Properties predicted by machine learning for possibly hypothetical materials.

When As2 Mo1 O8 Y1 (space group P-3, #147) is calculated with ML-r²SCAN+U, the effective mass (holes) is 10.8 m_0.